Neural-network predictions for real and hypothetical materials (not first-principles results)

[ML-r2SCAN meta-GGA] Sc3Mn20VSi8 (space group C2): modulus of rigidity (G) = 80 GPa
[ML-r²SCAN+rVV10] orthorhombic antiperovskite Ca3SiO (space group Pnma) (remark: without LO-TO splitting): ω_max(Γ) = 430 cm-1
[ML-r²SCAN+rVV10] MgCaSe2 (space group Pmn2_1): Tr(κL)/3 of the isotopically pure material at 300 K (BTE, r2SCAN functional) = 6.8 W/m·K
[ML-r²SCAN+rVV10] HfW2(111)/thallium bromide (110) interface (remark: this method failed a lab check): work of separation per unit area = 1.73 J/m²
[ML-r2SCAN meta-GGA] Mn10Al7Ge7C (space group P1): ħω_p (r²SCAN) = 1.88 eV
[ML-HSE06 with spin–orbit coupling] gallium antimonide/In0.6875Al0.3125As0.75Sb0.25 (substrate: ZnTe(001)) (remark: this method failed a lab check): VBM of GaSb relative to In0.6875Al0.3125As0.75Sb0.25 = 0.52 eV
[ML-r2SCAN meta-GGA] Sr7EuMo16O40 (space group P63mc) (remark: without LO-TO splitting): ω_max(Γ) = 781 cm-1
[ML-r²SCAN+rVV10 with HSE06 band edges] Ti3AlC(110) on lutetium niobate (010) (remark: this method failed a lab check): barrier height ΦBn = 0.68 eV
[ML-r2SCAN meta-GGA] V2SiMo2Pd (space group P4/mmm): ωp = 3.86 eV
[ML-r²SCAN+rVV10 with HSE06 band edges] BaCa5Te6 (space group C2/m), indium on the calcium site (remark: further charges may be stable): (0/1-) level relative to the valence band maximum = 1.20 eV
[ML-r2SCAN meta-GGA] Cd3Pt on amorphous Al2O3 (remark: a learned potential made the glass): unrelaxed work of separation = 0.73 J/m²
[ML-r2SCAN meta-GGA] BaCu9Ni4 (space group I4/mcm): bulk modulus K = 130 GPa
[ML-r2SCAN meta-GGA] AcMn2 (space group P6/mmm), paired Mn-on-Ac and Ac-on-Mn antisites, charge: 0: formation energy of a pair of neighbouring anti-site defects = 2.95 eV
[ML-HSE06 with spin–orbit coupling] magnesium selenide/Cd0.9375Hg0.0625Se (substrate: GaAs0.125Sb0.875(110)) (remark: this method failed a lab check): VBM of MgSe relative to Hg0.0625Cd0.9375Se = -0.90 eV
[ML-r2SCAN meta-GGA] interface between MoAl5 and 6H-SiC(000-1): specific interfacial energy = 1.72 J/m²
[ML-r2SCAN meta-GGA] YPd2Zn3 (space group P6/mmm): ωp = 5.80 eV
[ML-r²SCAN+rVV10] Cu2CdSiTe2O2 (space group P2_1/c): me* = 0.30 m0
[ML-r2SCAN meta-GGA] ordered Mg0.25Zn0.75S (space group Pmn2_1), (010) slab: ionisation energy = 6.51 eV
[ML-r2SCAN meta-GGA] Sc2AlSbPt2 (space group P6_3/mmc): bulk modulus K = 128 GPa
[ML-r²SCAN+rVV10 with HSE06 band edges] 1L-ZrS3 in contact with copper(100) (remark: this method failed a lab check): barrier height ΦBn = 0.25 eV
[ML-r²SCAN+rVV10 with HSE06 band edges] Cd3BeTe4 (space group P-43m), aluminum on the beryllium site, under the most favorable growth conditions for the defect (remark: further charges may be stable): formation energy for EF in the middle of the band gap = -0.04 eV
[ML-HSE06 hybrid DFT] Na2PdTe2 (space group Cmc2_1), (100) slab, from the bulk band edges: ionisation energy = 5.00 eV
[ML-r²SCAN+rVV10 with HSE06 band edges] Cu2CdGeSe4 (space group I-42m), germanium on the cadmium site, under the most favorable growth conditions for the defect (remark: further charges may be stable): formation energy for EF in the middle of the band gap = 0.87 eV
[ML-r²SCAN+rVV10] Nd7Se8 (space group Fm-3m) (remark: 4f levels left out): predicted E_gap = 0.00 eV